Estimated by a model fitted to DFT

| Formula | Symmetry | System | Functional | Remark | Result |
|---|---|---|---|---|---|
| silicon | - | interstitial N beside a Pt atom occupying a Si site | ML-HSE06 | shallow levels aren't counted | energy of the 0/-1 transition above the valence band top 0.69 eV |
| alpha-Al2O3 | R-3c | first-neighbour pair formed by one C atom in place of a host Al atom and an interstitial Be atom | ML-estimated HSE06 | shallow levels aren't counted | transition level above valence band (+1/-1) 5.14 eV |
| zinc-blende SiC | - | Ge-on-Si substitution in the first coordination shell of Au at a site normally held by C | ML-HSE06 | - | complex binding energy with E_F at mid-gap 0.18 eV |
| monoclinic HfO2 | - | W_Hf substitutional defect as a nearest neighbour of Na occupying one Hf site | estimated HSE06 | - | neutral complex dissociation energy 4.86 eV |
| wurtzite AlN | - | As_N-B_Al complex | surrogate HSE06 | - | binding energy (positive if they attract) (As_N(+2) + B_Al(0) → As_N–B_Al(+2)) 1.97 eV |